Estimated by a model fitted to DFT

In(101) on Si-ended W5Si3(110) (W5Si3 structure) was studied in ML-estimated r2SCAN+rVV10 (remark: this method has passed no lab check, and failed one on pairs that react), where its ideal work of separation (W_sep) equals 1.46 J/m^2.